Machine-learning estimates, not calculations

Task: estimate the estimated HSE06 result for Ta replacing a Hf atom beside a Sc atom occupying a Hf site in baddeleyite-type HfO2.
Answer: stabilization energy of the pair in Sc_Hf(-1) + Ta_Hf(0) → Sc_Hf–Ta_Hf(-1) 0.06 eV

Q: What does ML-estimated HSE06 give for the first-neighbour pair formed by the C_In substitutional defect and a single As atom replacing In in bixbyite In2O3 (space group Ia-3) (remark: shallow levels aren't counted)?
A: The +3/+1 level below the conduction band minimum is 0.67 eV.

Q: What does ML-HSE06 give for a nearest-neighbor pair of Ti in place of one Ga atom and O substituting for Ga in β-Ga2O3 (space group C2/m)?
A: The pair binding energy at total charge +3 is -0.28 eV.

Q: What does ML-estimated r2SCAN give for Sr_Al bound to a nearest-neighbour Al vacancy carrying total charge -4 in Al2O3 (space group R-3c) (corundum)?
A: The hopping barrier for long-range diffusion is 2.85 eV.

Task: estimate the ML-predicted r2SCAN result for the Te_N–V_N complex in charge state +2 in wurtzite AlN.
Answer: diffusion barrier 4.71 eV

Task: estimate the estimated r2SCAN result for N(i) with charge -1 in ZrO2 (monoclinic).
Answer: long-range migration barrier 1.94 eV

Task: estimate the ML-estimated HSE06 result for the N_O-C_i pair in bixbyite Y2O3.
Answer: charge-conserving binding energy for N_O(-1) + C_i(0) → N_O–C_i(-1) 1.03 eV

Q: What does ML-estimated HSE06 give for C on the O sublattice with P at a site normally held by O as its nearest neighbour in quartz (SiO2) (space group P3221) (remark: shallow levels aren't counted)?
A: The ε(0/-1) above the valence band maximum is 5 eV.

Q: What does estimated HSE06 give for Bi on Si's site next to Bi on Si's site in 4H-SiC?
A: The complex binding energy with E_F at the valence band's top is -0.52 eV.

Q: What does ML-estimated HSE06 give for Pd atom at an interstitial site in the 0 charge state in rutile TiO2?
A: The diffusion barrier is 0.64 eV.

Q: What does surrogate HSE06 give for Sr at a site normally held by Hf and Mn at a site normally held by Hf on neighbouring sites in Hf0.5Zr0.5O2 in hafnia's polar orthorhombic form, with Hf and Zr in alternate (001) planes?
A: The fixed-charge binding energy (q = -3) is -0.01 eV.

Q: What does ML-estimated r2SCAN give for Cr interstitial with charge +3 in bulk 2H-WS2?
A: The migration barrier is 1.28 eV.

Task: estimate the ML-predicted HSE06 result for Ca at a site normally held by Ga immediately neighbouring substitutional Sc on the Ga site in wurtzite GaN.
Answer: binding energy when E_F lies at the conduction band's bottom 0 eV

Q: What does ML-estimated HSE06 give for As on N's site next to Si on N's site in β-Si3N4?
A: The binding energy of the -1 complex is 0.45 eV.

Q: What does surrogate r2SCAN give for vacancy-assisted Mo on Zn sites (with V_Zn) in the -1 charge state in ZnS (zinc-blende)?
A: The kinetic barrier to long-range diffusion is 1.65 eV.

Task: estimate the ML-estimated HSE06 result for La on Ga's site next to Sn on Ga's site in zinc-blende GaAs.
Answer: binding energy with the Fermi level at the valence band's top -0.01 eV